Estimates, from a fitted model

For each compound: ML-estimated thermal conductivity λ [W/(m K)]; ML-estimated bulk modulus [GPa]; ML-estimated highest phonon frequency [cm⁻¹]; ML-estimated formation enthalpy [eV/atom]
In₀.₆₇Ga₀.₃₃N: 31.4 146 663 -0.28
As₃N₅ (Imm2, #44): 20.1 57 1045 0.39
Sr6CaZr(FeO3)6: 3.55 144 711 -2.6
KBiTe₂ (Fm3̄m, #225): 0.74 28.4 131 -0.60
Cd₂.₄₃Zn₀.₄O₄: 3.04 130 662 -1.1
HoAsS: 4.15 97 283 -1.7
K₂Nd₂W₅O₁₈: 2.60 105 937 -2.6
RbAg₂Br₃ (Pnma, #62): 0.203 14.2 165 -1.0
Ag₄SnAs₁₀: 1.04 65 254 -0.01
Na₂GeSe₃: 0.98 22.5 305 -0.9
CBr₂: 2.75 9.1 984 0.12
lithium gadolinium tetrafluoride (LiGdF₄): 4.30 78 464 -4.0
S5Pt2: 24.8 58 409 -0.36
Cs3TbGa2Te2Se4: 0.53 20.6 269 -1.3
Ru₂Al₃: 59 189 391 -0.72
YBrSe: 2.79 25.1 225 -2.2
Li2GeSe3: 2.30 31.4 397 -0.9
LiDy0.38Lu0.62F4 (I41/a): 3.84 85 496 -4.0
lead disulfide (PbS₂): 1.46 56 471 -0.36
CuPbO₃: 3.78 54 627 -0.9
Sc0.85La0.15AlB2O6: 9.5 178 1304 -3.2
Cd₀.₄₉Co₀.₅₁Te: 2.46 41.0 206 -0.26
KAg5O3: 1.04 55 537 -0.43
Br₂O₅Sc₂Sr₃: 2.33 77 654 -3.4